According to ML-r2SCAN, HfP2Te6 (space group P42/m) has a static dielectric constant of 16.2.